Estimated by a model fitted to DFT

| compound | functional | remark | work of separation [J/m²] |
|---|---|---|---|
| SrIn2P2(0001) [P6_3/mmc] with a Pt(111) [Fm-3m] overlayer | ML-r2SCAN+rVV10 | this method failed a lab check: work of separation | 2.94 |
| CuZn(110) on ZrSiO4(100) (zircon structure) | ML-r2SCAN+rVV10 | this method failed a lab check: a work of adhesion's change between two substrates | 0.76 |